Output of a DFT surrogate for known or invented materials (not calculations).

Ti alloyed with Br (T = 400 K) by ML-r2SCAN → grain boundary segregation free energy -0.6 eV